Estimated by a model fitted to DFT

tetragonal TaP (101)/fcc Al (111) junction; ML-r2SCAN+rVV10; interface separation energy: 2.4 J/m2
L12 HfIr3 (110)/orthorhombic Sb2S3 (100) junction; ML-r2SCAN+rVV10 (remark: this method failed a lab check: work of separation); interface separation energy: 2.61 J/m2
Fm-3m Al(110) on P-3m1 ZrSe2(0001); ML-r2SCAN+rVV10 (remark: this method failed a lab check: work of separation); interface separation energy: 0.68 J/m2
P-6m2 WC(11-20) on Ima2 Ca2Al2O5(010); ML-r2SCAN+rVV10 (remark: this method failed a lab check: work of separation); interface separation energy: 2.3 J/m2
Pm-3n V3Si(110) on I41/a BaAu2O4(112); ML-r2SCAN+rVV10 (remark: this method failed a lab check: work of separation); interface separation energy: 6.35 J/m2
orthorhombic YBO3 (100)/cubic Sc4C3 (110) junction; ML-r2SCAN+rVV10; interface separation energy: 2.18 J/m2
Fd-3m Pd13Te3(111) on P63/mmc SrAgP(0001); ML-r2SCAN+rVV10 (remark: this method failed a lab check: work of separation); interface separation energy: 2.48 J/m2
body-centered tetragonal In (101)/tetragonal AlInAs2 (100) [zincblende (110)] junction; ML-r2SCAN+rVV10 (remark: this method failed a lab check: work of separation); interface separation energy: 0.78 J/m2
α-Ga (111)/tetragonal CuAu (001) junction; ML-r2SCAN+rVV10; interface separation energy: 2.74 J/m2
Fm-3m ScSb(100) on P63/mmc Nb2AlC(0001); ML-r2SCAN+rVV10; interface separation energy: 2.9 J/m2
I4/mcm Mo5Si3(101) on Pm-3m ScPt3(111); ML-r2SCAN+rVV10; interface separation energy: 4.16 J/m2
B2 TiRe (111)/monoclinic BiO2 (111) junction; ML-r2SCAN+rVV10 (remark: this method failed a lab check: work of separation); interface separation energy: 6.83 J/m2